Learned estimates of DFT results (not first-principles results)

ML-r²SCAN+rVV10 run on TbGaZrS5 (space group Cmc21, orthorhombic) (remark: 4f levels left out) finished: predicted band gap Eg = 1.4 eV